Machine-learning estimates, not calculations

formula; space group; case; method; remark; result
alpha-quartz SiO2; P3221; Ge on Si's site next to interstitial Li; surrogate HSE06; shallow levels aren't counted; energy of the +1/-1 transition below the conduction band bottom 2.33 eV
bixbyite Sc2O3; -; W at a site normally held by Sc immediately neighbouring one Y atom in place of a host Sc atom; estimated HSE06; shallow levels aren't counted; E_C − ε(-2/-3) 0.01 eV